# ML estimates (not simulated directly)

## tin(100)/tantalum(V) nitride (011) (pseudobrookite type) interface
ML-r²SCAN+rVV10 with HSE06 band edges results
n-type Schottky barrier: 0.0 eV

## Hf1 Si1 V2(001) (Cmcm, orthorhombic)
ML-r²SCAN results
workfunction: 4.1 eV